Estimates for ideal, clean interfaces

trigonal Ta2C(01-11)/cubic TmAu(110) stack by ML-estimated r2SCAN+rVV10 -> work of separation W_sep 2.9 J/m2
Sb(0001) bonded to Ta-ended TaN(10−11) (tungsten carbide type) by ML-estimated r2SCAN+rVV10 (remark: this method has passed no lab check, and failed one on pairs that react) -> work of separation W_sep 2.6 J/m2
hexagonal AuSn(0001)/cubic V3Si(111) stack by ML-estimated r2SCAN+rVV10 -> work of separation W_sep 3.3 J/m2
tetragonal MnPt(001)/cubic RbF(100) stack by ML-estimated r2SCAN+rVV10 (remark: this method failed a lab check: work of separation) -> work of separation W_sep 0.6 J/m2
cubic TmAu(100)/orthorhombic CaCl2(010) stack by ML-estimated r2SCAN+rVV10 (remark: this method failed a lab check: work of separation) -> work of separation W_sep 0.7 J/m2
rhombohedral CuAlO2(01-12)/rhombohedral RbErS2(0001) stack by ML-estimated r2SCAN+rVV10 -> work of separation W_sep 0.3 J/m2
Fm-3m Rh(111) on Fdd2 PtF4(010) by ML-estimated r2SCAN+rVV10 (remark: this method failed a lab check: work of separation) -> work of separation W_sep 2.5 J/m2
Pm-3n Nb3Pt(110) on Fm-3m Ni(110) by ML-estimated r2SCAN+rVV10 -> work of separation W_sep 4.8 J/m2
Pnma PdGe(101) on Pnma GeS(100) by ML-estimated r2SCAN+rVV10 (remark: this method failed a lab check: work of separation) -> work of separation W_sep 1 J/m2
Pm-3m Ti3AlN(110) on P-3m1 Pr2O2Se(01-11) by ML-estimated r2SCAN+rVV10 (remark: this method failed a lab check: work of separation) -> work of separation W_sep 2.2 J/m2
tetragonal Sn(110)/hexagonal Ti3Al(10-10) stack by ML-estimated r2SCAN+rVV10 -> work of separation W_sep 2.9 J/m2
La(001) bonded to Sr-ended orthorhombic perovskite-type SrHfO3(010) by ML-estimated r2SCAN+rVV10 (remark: this method failed a lab check: a work of adhesion's change between two substrates) -> work of separation W_sep 1.2 J/m2